Machine-learning estimates, not calculations

{"formula": "hexagonal Cd(101̄0)/cubic V₃Sn(110) interface", "xc": "ML-estimated r²SCAN+rVV10", "work of separation [J/m²]": 2.87}
{"formula": "Zr(0001) bonded to TaN-ended Ta₂N(1̄21̄1) (ε-Fe2N structure)", "xc": "ML-estimated r²SCAN+rVV10", "remark": "this method has passed no lab check, and failed one on pairs that react", "work of separation [J/m²]": 4.41}
{"formula": "In(101) bonded to TaB(111) (CrB structure)", "xc": "ML-estimated r²SCAN+rVV10", "remark": "this method has passed no lab check, and failed one on pairs that react", "work of separation [J/m²]": 2.37}
{"formula": "Fm-3m VN(100) on Pnma LaYO3(100)", "xc": "ML-estimated r²SCAN+rVV10", "remark": "this method failed a lab check: work of separation", "work of separation [J/m²]": 1.35}
{"formula": "orthorhombic Nb₅B₆(010)/tetragonal CdSiAs₂(110) interface", "xc": "ML-estimated r²SCAN+rVV10", "remark": "this method failed a lab check: work of separation", "work of separation [J/m²]": 3.03}
{"formula": "cubic Nb(100)/W(100) (Pm3̄n) interface", "xc": "ML-estimated r²SCAN+rVV10", "work of separation [J/m²]": 5.5}
{"formula": "cubic InP(100)/cubic BeTe(100) interface", "xc": "ML-estimated r²SCAN+rVV10", "work of separation [J/m²]": 2.02}
{"formula": "monoclinic ZrTe₃(001)/trigonal Sc₂C(0001) interface", "xc": "ML-estimated r²SCAN+rVV10", "work of separation [J/m²]": 2.24}